Properties predicted by machine learning for materials that may not exist

CoRe2O5 (Pm) was studied in ML-r2SCAN+U, where its energy advantage of parallel spin alignment over the best alternative arrangement equals -63 meV per magnetic atom.
SnSr4Se5 (I4, tetragonal) was studied in ML-r2SCAN+rVV10 and r2SCAN, where its longitudinal d_max equals 3 pC/N.
Within ML-DFT-r2SCAN, the (011) surface of AgLa2NbO6 (P21/c) is found to have an energy of filled surface states above the top of the valence band of 0.20 eV.
Within ML-r2SCAN+U shifted to the HSE06 gap, Mn3TiSb2(PO4)6 (P1) is found to have an optical birefringence (λ → ∞) of 0.15.
Within ML-r2SCAN+rVV10, ZnSe(110) [F-43m] grown on NaNO3(0001) [R-3c] is found to have a shortest interfacial contact distance of 2.3 Å.
ScGaLa2S6 (P-3m1, trigonal) was studied in ML-r2SCAN shifted to the HSE06 gap, where its lowest photon energy with direct absorption coefficient α_dir ≥ 1 μm⁻¹ equals 2.2 eV.
Within ML-DFT-r2SCAN, HgAg2SiSeS3 (Cm, monoclinic) is found to have a max. piezo charge constant d (shear mode) of 30 pC/N.
Tl2Np3RbC3S12 (P21, monoclinic) (temperature: 300 K) was studied in ML-DFT-r2SCAN, where its lattice thermal conductivity along the c axis equals 0.4 W/mK.